All results below come from a machine-learned surrogate that estimates what the named method would give; none is a calculation or measurement. Some random noise has been added.

With the ML-predicted r2SCAN functional, the relaxed separation work (lower of the values for leaving the impurity on the film or on the substrate) for Cr(110) on Ti-ended Mn5Si3-type Ti5Si3(0001) with B at an areal density of 4.9 nm^-2 trapped beneath the film (remark: not checked against measurements) works out to about 4.25 J/m2.
The ML-predicted r2SCAN prediction for the relaxed separation energy per unit area of TiSi-ended Ti5Si3(0001) (Mn5Si3 structure) coated with Cu(111), with B at a dose of 2.1e14 cm^-2 at the boundary (remark: not checked against measurements) is about 2.9 J/m².
Method: ML-predicted r2SCAN+rVV10; property: relaxed interfacial work of separation; structure: the Ru(0001)/B-ended ZrB2(0001) (aluminium diboride structure) interface after the addition of a sheet density of 3.8e14 Al atoms per cm² (remark: this method has passed no lab check, and failed one on pairs that react); value: 3.1 J/m².
If ML-predicted r2SCAN is used for Cu(111) on Zr-ended aluminium diboride-type ZrB2(0001) with 11.5 F atoms per square nanometre trapped beneath the film (remark: not checked against measurements), the resulting relaxed separation work is about 0.1 J/m2.
The ML-predicted r2SCAN number for the relaxed adhesion energy (work per area to split the interface, minimized over which surface keeps the impurity) of Cu(111) deposited over 7.8 atoms of Al per square nanometre on N-ended TaN(10-12) (tungsten carbide structure) (remark: not checked against measurements) is 2.5 J/m2.
The relaxed separation energy per unit area that ML-predicted r2SCAN assigns to Cu(111) in contact with MoO2(010) (tugarinovite structure) across an interface containing 7.4e14 atoms/cm² of P (remark: not checked against measurements) is 0.3 J/m².
Next is Fe(110) on delafossite-type PtCoO2(11-20) with a sheet density of 2.6e14 N atoms per cm² trapped beneath the film (remark: not checked against measurements), where ML-predicted r2SCAN puts the relaxed work of separation (impurity left on the energetically preferred surface) at 2.44 J/m2.
Result for Fe(110)/Sc2O3(110) (bixbyite structure) with a sheet density of 4.4e14 C atoms per cm² between film and substrate (remark: this method failed a lab check: a work of adhesion's change between two substrates), ML-predicted r2SCAN+rVV10 level, impurity-modified work of separation: about 1.55 J/m².
In this work, the work of separation (relaxed separated slabs minus the joined interface, per unit area, with the impurity on its preferred side) for Pb(111) bonded to rutile-type MgF2(110) with 10.7 P atoms per square nanometre in between (remark: not checked against measurements) at the ML-predicted r2SCAN level is about 0.2 J/m².
Note that the ML-predicted r2SCAN impurity-modified work of separation for the RuAl(110)/YOF(0001) (rhombohedral oxyfluoride structure) interface with S at an areal density of 9.1 nm^-2 (remark: not checked against measurements) is 0.0 J/m2.
With exchange and correlation described by ML-predicted r2SCAN+rVV10, the relaxed work of adhesion for a film of Mg(0001) on YOF(0001) (rhombohedral oxyfluoride structure) with 10.4 atoms of B per square nanometre at the interface (remark: this method failed a lab check: a work of adhesion's change between two substrates) is about 0.7 J/m2.
Within the ML-predicted r2SCAN+rVV10 approximation, the work of separation (relaxed separated slabs minus the joined interface, per unit area, with the impurity on its preferred side) for an overlayer of TiN(001) on HfSi(111) (FeB structure) with an amount of Cr equivalent to 1/3 ML at the buried interface (remark: this method has passed no lab check, and failed one on pairs that react) takes the value about 2.5 J/m².
For the interfacial work of separation of the Tl(0001)-on-Ti-ended Ti2AlC(0001) (211 MAX structure) interface carrying 5.5 atoms/nm² of C (remark: this method has passed no lab check, and failed one on pairs that react), ML-predicted r2SCAN+rVV10 yields about 1.75 J/m2.
The ML-predicted r2SCAN data give the relaxed separation work (lower of the values for leaving the impurity on the film or on the substrate) for the Sc(0001)/B-ended aluminium diboride-type ZrB2(0001) boundary decorated with 3/4 ML of H (remark: not checked against measurements) as about 6.3 J/m2.
Note on the Bi(0001)-on-MoO2(-101) (tugarinovite structure) interface carrying 1.3e15 F atoms per square centimetre (remark: not checked against measurements): relaxed separation work with ML-predicted r2SCAN is 0.5 J/m2.
